Machine-learning estimates, not calculations

| crystal | theory | remark | work of interfacial separation [J/m2] |
|---|---|---|---|
| Fd-3m Ti2C(100) on Cmcm YGe3(010) | surrogate r²SCAN+rVV10 | - | 2.8 |
| I4/mmm TiGa3(112) on R-3 ZnTiO3(10-14) | surrogate r²SCAN+rVV10 | this method failed a lab check: work of separation | 1.2 |
| hexagonal YSi₂(11-20) on a tetragonal BaS₃(001) substrate | surrogate r²SCAN+rVV10 | this method failed a lab check: work of separation | 1 |
| tetragonal Gd₂BiO₂(101) on a hexagonal BaAg₅(11-21) substrate | surrogate r²SCAN+rVV10 | - | 1.1 |
| cubic TmAu(110) on a tetragonal TaO₂(101) substrate | surrogate r²SCAN+rVV10 | - | 2.3 |
| trigonal Ta₂N(0001) on a rhombohedral Ba₃Nb₂O₈(0001) substrate | surrogate r²SCAN+rVV10 | this method failed a lab check: work of separation | 0.7 |
| cubic HfN(100) on an orthorhombic BaPd(111) substrate | surrogate r²SCAN+rVV10 | - | 1.4 |
| orthorhombic Pd₃Te₂(010) on a tetragonal KrF₂(101) substrate | surrogate r²SCAN+rVV10 | this method failed a lab check: work of separation | 1.8 |
| hexagonal Ti₃AlC₂(0001) on a tetragonal CsAgO(110) substrate | surrogate r²SCAN+rVV10 | this method failed a lab check: work of separation | 3.3 |
| I4/mmm NbGa3(001) on Immm K2PtS2(011) | surrogate r²SCAN+rVV10 | this method failed a lab check: work of separation | 0.6 |
| hexagonal LaGa₂(10-11) on a tetragonal TiAl(101) substrate | surrogate r²SCAN+rVV10 | - | 2.3 |
| cubic HfMo₂(100) on an orthorhombic Ir₂Si(001) substrate | surrogate r²SCAN+rVV10 | - | 5.2 |
| trigonal Ta₂C(01-11) on a tetragonal FePt(100) substrate | surrogate r²SCAN+rVV10 | - | 5 |
| rhombohedral MoS₂(0001) on a trigonal BaMg₂P₂(0001) substrate | surrogate r²SCAN+rVV10 | - | 0.4 |
| hexagonal Hf(0001) on a tetragonal SnO(001) substrate | surrogate r²SCAN+rVV10 | this method failed a lab check: work of separation | 1.6 |
| rhombohedral KLaO₂(10-14) on a cubic Si(100) substrate | surrogate r²SCAN+rVV10 | - | 1.9 |